- rhombohedral InAgF6(0001) surface (R-3, #148): ML-r²SCAN VBM depth below vacuum 9.21 eV
- CsVWO6 (Ima2), O vacancy: ML-HSE (remark: further charges may be stable) (0/-1) thermodynamic transition level above the valence band edge 3.24 eV
- trigonal ordered Mg0.5Zn0.5Se (P3m1, #156), (Mg_Zn + Zn_Mg) defect complex, charge: 0: ML-r²SCAN total energy change on exchanging the positions of two nearby atoms -0.10 eV
- Sn4As3 contact to In2AsP(110): ML-r2SCAN with HSE06 band edges (remark: this method failed a lab check) n-type Schottky barrier -0.02 eV
- rhombohedral AlKS2 (R-3m, #166): ML-r²SCAN lattice contribution to the thermal conductivity at 300 K (directional average, single isotope per element, r2SCAN + BTE) 5.8 W/(m K)
- orthorhombic PbBa2O3 (Immm, #71): ML-r2SCAN+rVV10 formation energy from the elements -2.35 eV atom⁻¹
- orthorhombic strontium lanthanum aluminate (SrLaAlO4) (Cmcm, #63), (010) slab: ML-r²SCAN specific surface energy 1.01 J/m^2
- monoclinic BeAg3Te4 (Cm, #8): ML-r²SCAN bulk modulus 45.6 GPa
- Al in the W matrix (T = 600 K): ML-r²SCAN Gibbs free energy of grain boundary segregation -0.56 eV
- monoclinic Te2O5(001)/cubic CeO2(111) heterointerface: ML-r2SCAN+rVV10 with HSE06 band edges VBO (film − the substrate) -0.32 eV
- Cs4Ni3F10 (Cmce): ML-HSE estimated energy band gap 6.11 eV
- monoclinic Al2PbGe2O8 (P21/c, #14): ML-r2SCAN, quasi-harmonic to first order average linear CTE at 300 K (r2SCAN) 3.6 10⁻⁶/K
- BiTi gate electrode on a-Al2O3, with 4.5 O/nm² at the interface: ML-r²SCAN (remark: a learned potential made the glass; this method failed a lab check) effective gate work function φm,eff 4.18 eV
- AuRe gate electrode on a-ZrO2: ML-r²SCAN (remark: a learned potential made the glass) work of separation W_sep without relaxation 0.62 J/m^2
- orthorhombic ZnAgCa2 (Amm2, #38): ML-r²SCAN bulk modulus 36.2 GPa
- amorphous Si17.8Mg15Sr5.3Al2.4O59.5: an ML model of a learned potential density (d) 2.93 g cm⁻³
- cubic Ga2Ti6N (Fm-3m, #225): ML-r²SCAN estimated energy band gap 0.00 eV
- hexagonal AuPtAs (P-62m, #189): ML-PBEsol + SOC room-temperature resistivity 45.2 μΩ-cm
- triclinic Mo2GaV2RbO13 (P-1, #2): ML-r²SCAN mh* 12.1 m₀
- orthorhombic WNa5SbS8 (Imm2, #44): ML-r2SCAN and r2SCAN+rVV10 low-frequency dielectric constant 7.7
- monoclinic Cu4Mn3Mg2F18 (C2/m, #12): ML-r²SCAN mh* 11.6 m₀
- tetragonal CdTlNaF6 (P42nm, #102), F vacancy defect: ML-r2SCAN+rVV10 with HSE06 band edges (remark: further charges may be stable) (+1/0) thermodynamic transition level above the valence band edge 3.64 eV
- Ca2MnRhTe6 (P21/m): ML-r2SCAN+U (remark: without LO-TO splitting) top zone-centre optical mode 226 1/cm
- amorphous Si26.3Mg11.3Ca2.8O45.3N14.3: ML-r²SCAN (remark: a learned potential made the glass) ε(0) 7.5
- Ti5InSb2 (I4/mcm): ML-r²SCAN ωp 2.20 eV
- triclinic SnCrCsSe4(011) surface (P-1, #2), from the bulk band edges: ML-HSE VBM depth below vacuum 5.11 eV
- Sr2ZrO4 (Pnma): ML-r²SCAN low-frequency dielectric constant 10.3
- tetragonal PaYN2Te (I4mm, #107): ML-r²SCAN (remark: without LO-TO splitting) top zone-centre optical mode 590 1/cm
- hexagonal In2Hf5B8 (P-6m2, #187): ML-r²SCAN ωp 3.85 eV
- triclinic MnMg5Y2SiSe7(10-1) surface (P-1, #2), from the bulk band edges: ML-HSE VBM depth below vacuum 4.25 eV
- GaAsSb (81.25% Sb)–InGaP (43.75% In) heterointerface on a (001) AlAs substrate: ML-HSE06 + SOC (remark: this method failed a lab check) CBO (second layer − the first layer) 0.01 eV
- orthorhombic Ag2Co6InSc9Mg6 (Imm2, #44): ML-r²SCAN shear modulus G 37.5 GPa